Machine-learning estimates, not calculations

When the Ti2GaN(10-10)/Sr3GaN3(10-11) interface is calculated with ML-r2SCAN+rVV10 (remark: this method failed a lab check: work of separation), the work of separation is 1.4 J/m².